Properties predicted by machine learning for real and hypothetical materials

ML-r2SCAN+rVV10 with HSE06 band edges run on MoS2(0001) [R3m] with an AlInN2(010) [Pmc21] [wurtzite (10-10)] overlayer finished: valence band offset Ev(AlInN2) − Ev(MoS2) = -0.3 eV
ML-r²SCAN run on rhombohedral intermetallic Mg12AlSn3Pd8 in R-3m finished: Drude plasma energy ħΩ_p = 4.9 eV